Machine-learning estimates for possibly hypothetical materials.

Within ML-HSE06 hybrid DFT, Cu4 Hg4 Se11 (Pnnm, no. 58) is found to have a predicted electronic band gap of 0.49 eV. B4 H1 K2 N5 (C2/c, no. 15) was studied in ML-GW (G₀W₀@r2SCAN), where its predicted electronic band gap equals 4.89 eV. Within ML-HSEsol, Mo8 O48 Pb1 Zn23 (P-1, no. 2) is found to have a predicted electronic band gap of 3.13 eV. Within ML-HSE06 hybrid DFT, Cd2Hg4Te3Se2O (Imm2) is found to have a predicted electronic band gap of 0.00 eV.